Values estimated by a neural network:

According to ML-r2SCAN+rVV10 shifted to the HSE06 gap, Zn4MnTe5 (space group P3m1) has an onset of direct absorption at 10 per μm of 3.1 eV.
According to ML-DFT (r2SCAN), MgInSi2 (space group P4/mmm) has a rms Fermi velocity of 13 ×10⁵ m/s.
At the ML-DFT (r2SCAN) level, Cu2NbO(PO4)2F (space group P2_1) shows a strongest infrared line's intensity of 2597 km/mol.
At the ML-r2SCAN+rVV10 level, Y5SiSe5 (space group C2/m) shows a wavelength (dip in reflectance) of 531 nm.
According to ML-DFT (r2SCAN), neutral V_S in IrSiS (space group P2_1) has a change of the net moment by a vacancy of 0.00 μB.
According to ML-DFT (r2SCAN), AlFeNiPd5 (space group P4mm) has an interband ε2 (0.5 eV) of 69.
According to ML-DFT (r2SCAN), YMgRh2Pt2 (space group P-3m1) has an absorption of a small sphere in water (700 to 1350 nm) of 4.2 μm²/μm³.
According to ML-DFT (r2SCAN), UCo3Si2 (space group P6/mmm) has a lowest plasmon of 19 eV.